Estimated by a model fitted to DFT

crystal; system; functional; result
3C-silicon carbide; copper atom occupying a silicon lattice site next to a nitrogen atom occupying a carbon lattice site; estimated hybrid DFT (HSE06); association energy for neutral pair from neutral constituents (> 0 is attractive) 3.06 eV
ferroelectric orthorhombic hafnium oxide; tantalum atom occupying a hafnium lattice site next to the nickel interstitial; estimated hybrid DFT (HSE06); association energy for Ta(Hf) (q = +1) + Ni(i) (q = +1) ⇌ (Ta(Hf)–Ni(i)) (q = +2) (> 0 is attractive) 0.02 eV